Machine-learning estimates, not calculations

With ML-HSE06, we obtain for Cl replacing a C atom next to a Pt_C substitution in 4H-SiC [P63mc] (remark: shallow levels aren't counted) a charge transition level (+1/0) below the conduction band minimum of 0.81 eV. With surrogate HSE06, we obtain for the 1NN complex of O on the Se sublattice with the Ba_W substitutional defect in bulk 2H-WSe2 (remark: shallow levels aren't counted) a CBM-referenced depth of ε(-2/-3) of 0.03 eV. With estimated HSE06, we obtain for an extra, interstitial sodium atom beside sulfur in place of one oxygen atom in monoclinic HfO2 (remark: shallow levels aren't counted) a transition level below conduction band (0/-1) of 0.35 eV. With estimated HSE06, we obtain for the Fe_Si substitutional defect directly beside a single O vacancy in alpha-quartz SiO2 [P3221] (remark: shallow levels aren't counted) a E_C − ε(+1/0) of 3.89 eV. Calculations on Ba on Al's site next to interstitial Cu in α-Al2O3 with surrogate HSE06 (remark: shallow levels aren't counted) yield an energy of the +2/+1 transition below the conduction band bottom of 6.84 eV. With ML-estimated HSE06, we obtain for the Be_i-Ga_i pair in α-GaN (remark: shallow levels aren't counted) a ε(+2/+1) measured down from the conduction band edge of 0.61 eV. With ML-HSE06, we obtain for a nearest-neighbor pair of interstitial Fe and a B_C substitution in C [Fd-3m] (remark: shallow levels aren't counted) a depth of the 0/-1 level below the CBM of 0.47 eV. Calculations on the Li_In-V_In pair in bixbyite In2O3 with surrogate HSE06 (remark: shallow levels aren't counted) yield a +2/+1 transition level relative to the CBM (downward) of 2.4 eV. Calculations on substitutional Ge on the Si sublattice beside Ag replacing a Si atom in zinc-blende SiGe (an ordered alloy) with ML-HSE06 (remark: shallow levels aren't counted) yield a distance of the -1/-2 level below the conduction band of 0.27 eV. Calculations on a complex of Li substituting for In and a Cu atom at an interstitial site in zinc-blende InP with ML-predicted HSE06 (remark: shallow levels aren't counted) yield an energy of the 0/-1 transition below the conduction band bottom of 1.26 eV. With ML-predicted HSE06, we obtain for Ta substituting for Ti paired with the C interstitial at nearest-neighbour distance in rutile TiO2 (remark: shallow levels aren't counted) a ε(+1/0) measured down from the conduction band edge of 0.51 eV. Calculations on a complex of Ca at a Sn site and a La atom occupying a Sn site in rutile SnO2 with surrogate HSE06 (remark: shallow levels aren't counted) yield a -2/-3 level below the conduction band minimum of 0.75 eV. Calculations on one N atom in an interstitial position as a nearest neighbour of the Al monovacancy in wurtzite AlN [P63mc] with ML-estimated HSE06 (remark: shallow levels aren't counted) yield a transition level below conduction band (-3/-4) of 0.81 eV. With surrogate HSE06, we obtain for a complex of a carbon interstitial and a Na_i interstitial in diamond cubic Si [Fd-3m] (remark: shallow levels aren't counted) a 0/-1 level below the conduction band minimum of 0.05 eV. With ML-HSE06, we obtain for substitutional Zn on the Ge site paired with interstitial O at nearest-neighbour distance in diamond-cubic Ge (remark: shallow levels aren't counted) a charge transition level (0/-1) below the conduction band minimum of 0.67 eV. Calculations on a K interstitial beside substitutional Ag on the Zr sublattice in monoclinic ZrO2 with surrogate HSE06 (remark: shallow levels aren't counted) yield a +1/0 level below the conduction band minimum of 4.58 eV.